According to ML-HSE06, EuCrO3 [Pnma] has an estimated E_gap of 1.91 eV.